Approximate values: calculated results with some random noise added.

What does approximate r2SCAN+rVV10 with HSE06 band edges give for the electron barrier of a film of Cu3Au (111) on Al2O3 (100) (β-gallia type)? 2.8 eV.
Approximate r2SCAN+rVV10 with HSE06 band edges electron barrier for I4/mmm Pt2Si(101) on P-3m1 CaO2H2(0001) (remark: this method failed a lab check: a barrier's change between two metals on one substrate): about 4.35 eV.
Based on approximate r2SCAN with HSE06 band edges, the electron barrier for TaN on GaN(10-10) (remark: this method failed its lab check) is estimated at -0.01 eV.
The approximate r2SCAN with HSE06 band edges number for the electron barrier of the CoSi2/Si (111) interface, with Au segregation (remark: this method failed its lab check) is 1.1 eV.
According to approximate r2SCAN+rVV10 with HSE06 band edges, the electron barrier for P6/mmm HfB2(11-20) on I41/a CaZnF4(001) (remark: this method failed a lab check: a barrier's change between two metals on one substrate) equals 1.81 eV.
What does approximate r2SCAN+rVV10 with HSE06 band edges give for the electron barrier of an Y2C3 (100) contact on t-HfO2 (001) (remark: this method failed a lab check: a barrier's change between two metals on one substrate)? 1.3 eV.
What does approximate r2SCAN+rVV10 with HSE06 band edges give for the electron barrier of a Ni3Sn4 (001) contact on MoO3 (100) (remark: this method failed a lab check: a barrier's change between two metals on one substrate)? 0.10 eV.
Next is a film of In (101) on paratellurite-structured TeO2 (100), where approximate r2SCAN+rVV10 with HSE06 band edges puts the electron barrier at about 1.70 eV.
The approximate r2SCAN with hybrid band edges data give the electron barrier for the a-Hf0.9Si0.1O1.71N0.19/GaN heterojunction (remark: a learned potential made the glass; this method failed a lab check: barrier for electrons) as about 1.8 eV.
The approximate r2SCAN with HSE06 band edges result for the electron barrier of Fe on α-Ga2O3(0001) (remark: this method failed its lab check) is about 1.0 eV.
Estimated electron barrier for Ag(111) on YAlO3(001) (orthorhombic perovskite structure) (approximate r2SCAN+rVV10 with HSE06 band edges): about 3.2 eV.
Approximate r2SCAN with hybrid band edges predicts the electron barrier for the a-La0.9Sr0.1O1.45/GaN heterojunction (remark: a learned potential made the glass; this method failed a lab check: barrier for electrons) to be about 1.61 eV.
The predicted electron barrier for the Hf5Sn3/GaN (0001) interface (remark: this method failed its lab check), using approximate r2SCAN with HSE06 band edges, is -0.09 eV.
The approximate r2SCAN with HSE06 band edges data give the electron barrier for the PdSi/ZnSe (110) interface (remark: this method failed a lab check: a barrier's change between two contacts on one III–V crystal; this method failed a lab check: a barrier's change between two nitrides or other such compounds on Si or Ge) as about 0.88 eV.
System: an YPt2 (110) contact on BP (110) (remark: this method failed a lab check: a barrier's change between two metals on one substrate); functional: approximate r2SCAN+rVV10 with HSE06 band edges; electron barrier: 1.90 eV.
